Machine-learning estimates, not calculations

crystal & symmetry & system & method & remark & result \\
\hline
orthorhombic Si2N2O & - & I(i) migration, triply positive & ML-estimated HSE06 & - & migration barrier 1.24 eV \\
monoclinic HfO2 & - & V(O)–Te(O) & ML-predicted HSE06 & shallow levels aren't counted & trap level Et − Ev (4+/2+) 1.52 eV \\
tetragonal ZrO2 & - & Ta(i) migration, net charge +5 & ML-HSE06 & - & migration barrier 3.07 eV \\
diamond-cubic Si & - & diffusion of silicon-site calcium via silicon vacancies, net charge -4 & ML-r2SCAN & - & migration barrier 2.44 eV \\
zinc-blende SiC & - & Cl(C)–B(Si) & ML-estimated HSE06 & - & Eb ((B(Si)-Cl(C))²⁺ formed from B(Si)⁻ + Cl(C)³⁺, positive means attraction) 3.07 eV \\
diamond-cubic Ge & Fd-3m & Ga on Ge's site next to Pd on Ge's site & surrogate HSE06 & shallow levels aren't counted & trap level Et − Ev (0/−) 0.33 eV \\
alpha-quartz SiO2 & - & V(Si)–I(O) & surrogate HSE06 & - & Eb ((I(O)-V(Si))³⁻ formed from I(O)⁺ + V(Si)⁴⁻, positive means attraction) 5.51 eV \\
HfZrO4 & Pc & Fe on Zr's site next to interstitial K, an ordered alloy & ML-estimated HSE06 & shallow levels aren't counted & trap level Et − Ev (0/−) 2.97 eV \\
monoclinic Ga2O3 & - & Zr(Ga)–K(Ga) & ML-HSE06 & - & Eb ((K(Ga)-Zr(Ga))²⁺ formed from K(Ga)⁺ + Zr(Ga)⁺, positive means attraction) -0.02 eV \\
bulk 2H-WSe2 & - & Fe(i) migration, triply positive & ML-predicted HSE06 & - & migration barrier 1.08 eV \\
cubic In2O3 & - & Ta(In)–Sr(In) & ML-estimated HSE06 & shallow levels aren't counted & trap level Et − Ev (2+/+) 0.06 eV \\
Al2O3 & R-3c & Pd migration by the interstitial mechanism, corundum, charge +4 & ML-predicted r2SCAN & - & migration barrier 4.17 eV \\